Estimated by a model fitted to DFT

We ran ML-predicted HSE06 on a pair made of a zirconium substitutional on hafnium and a sodium substitutional on hafnium (ZrHf–NaHf) in m-HfO2 and found that its binding energy (positive if they attract) (Fermi level at the conduction band's bottom) is -0.04 eV.